Properties predicted by machine learning for known or invented materials

compound	method	remark	formation energy E_f [eV/atom]
amorphous Sn20.1Zn7.8Al7.4Zr1.9O62.8	ML-r2SCAN+rVV10	a learned potential made the glass	-2.1
ZrAlNi glass (atomic ratio Zr:Al:Ni = 56:30:14)	ML-DFT-r2SCAN	a learned potential made the glass	-0.3
CoFeHfB glass (atomic ratio Co:Fe:Hf:B = 46:29:7:18)	ML-DFT-r2SCAN	a learned potential made the glass	0.0
amorphous Hf26.6Al9.3O57.6N6.4	ML-r2SCAN+rVV10	a learned potential made the glass	-3.4
FeAsB glass (atomic ratio Fe:As:B = 87:8:5)	ML-DFT-r2SCAN	a learned potential made the glass	0.1
amorphous La84Al12In4 oxide	ML-r2SCAN+rVV10	a learned potential made the glass	-3.6
amorphous La16Hf12.7Si12.3O29.5N29.5	ML-r2SCAN+rVV10	a learned potential made the glass	-2.5
amorphous Ta22.7B7.4La7.1O31.4N31.4	ML-r2SCAN+rVV10	a learned potential made the glass	-2.2
amorphous GeSbSe (atomic ratio Ge:Sb:Se = 20:28:52)	ML-r2SCAN+rVV10	a learned potential made the glass	-0.1
Mo3B glass	ML-DFT-r2SCAN	a learned potential made the glass	0.1
amorphous La61Ni22Ti17 oxide	ML-r2SCAN+rVV10	a learned potential made the glass	-3.3
amorphous SbTeSe (atomic ratio Sb:Te:Se = 12:5:83)	ML-r2SCAN+rVV10	a learned potential made the glass	0.0
amorphous Ta26Ba4.6O69.5	ML-r2SCAN+rVV10	a learned potential made the glass	-3.1
amorphous Ge10S63Te27	ML-r2SCAN+rVV10	a learned potential made the glass	0.0
amorphous Ta18.8Hf4.9Bi4Zr3.1O69.1	ML-r2SCAN+rVV10	a learned potential made the glass	-3.0
amorphous Si65Al15P11Ge9 oxide	ML-r2SCAN+rVV10	a learned potential made the glass	-2.8
amorphous SiN0.299 (2.650 g/cm3)	ML-r2SCAN+rVV10	a learned potential made the glass	-0.2
amorphous MgTeSe (atomic ratio Mg:Te:Se = 22:46:32)	ML-r2SCAN+rVV10	a learned potential made the glass	-0.4
amorphous SbSeS (atomic ratio Sb:Se:S = 35:53:12)	ML-r2SCAN+rVV10	a learned potential made the glass	-0.1
amorphous GeAsTe (atomic ratio Ge:As:Te = 20:51:29)	ML-r2SCAN+rVV10	a learned potential made the glass	0.1
MgC glass (atomic ratio Mg:C = 63:37, 2.660 g/cm3)	ML-r2SCAN+rVV10	a learned potential made the glass	0.2
amorphous SiNO (atomic ratio Si:N:O = 54:34:12, 2.651 g/cm3)	ML-r2SCAN+rVV10	a learned potential made the glass	-1.0
amorphous Hf26.3Zr5Si2O66.7	ML-r2SCAN+rVV10	a learned potential made the glass	-3.7
amorphous Si:H (91 at.% Si and 9 at.% H, 2.471 g/cm3)	ML-r2SCAN+rVV10	a learned potential made the glass	0.3